Approximate values from a learned model for real and hypothetical materials

Q: What does ML-DFT-r2SCAN give for a neutral Nb vacancy (VNb) in GeNbS2 [P63/mmc, no. 194] (Nb-rich)?
A: The formation energy E_f is 5.1 eV.

Task: estimate the ML-DFT-r2SCAN result for a neutral Zr vacancy (VZr) in Ni2Zr4H9 [P-1, no. 2] (Zr-rich).
Answer: formation energy E_f 2.7 eV

Task: estimate the ML-DFT-r2SCAN result for a neutral In vacancy (VIn) in In2RuCu [Cmcm, no. 63] (In-rich).
Answer: formation energy E_f 1.4 eV

Q: What does ML-r2SCAN+U give for a neutral O vacancy (VO) in Sr10La2Fe7TeMo4O36 [P-1, no. 2] (O-rich)?
A: The formation energy E_f is 2.9 eV.

Task: estimate the ML-r2SCAN+rVV10 result for a neutral Te vacancy (VTe) in SiAsTe3 [C2221, no. 20] (Te-rich).
Answer: formation energy E_f 1.1 eV

Q: What does ML-DFT-r2SCAN give for a neutral Ir vacancy (VIr) in Pt2Ir2CuGa4KO10 [Pnma, no. 62] (Ir-rich)?
A: The formation energy E_f is 0.7 eV.

Task: estimate the ML-DFT-r2SCAN result for a neutral O vacancy (VO) in ytterbium niobate [Pbcn, no. 60] (O-rich).
Answer: formation energy E_f 4.5 eV

Task: estimate the ML-DFT-r2SCAN result for a neutral O vacancy (VO) in Sc5CuO9 [P-3, no. 147] (O-rich).
Answer: formation energy E_f 1.8 eV